Surrogate-model predictions

ML-predicted HSE06 run on cubic GaAs, complex of Cl at an As site and a H atom at an interstitial site finished: E_B (neutral) = 1.79 eV
surrogate HSE06 run on monoclinic HfO2 (P21/c), single Hf vacancy with Al substituting for Hf as its nearest neighbour finished: energy released by the reaction Al_Hf(-1) + v_Hf(0) → Al_Hf–v_Hf(-1) = 0.77 eV
ML-HSE06 run on bulk hexagonal BN, complex of B on the N site and Ca substituting for B finished: binding energy, neutral complex from neutral partners = 2.38 eV
surrogate HSE06 run on HfZrO4 (Pc), first-neighbour pair formed by Mn occupying one Zr site and the N_O substitutional defect, an ordered alloy finished: binding energy associated with Mn_Zr(-2) + N_O(-1) → Mn_Zr–N_O(-3) = -0.37 eV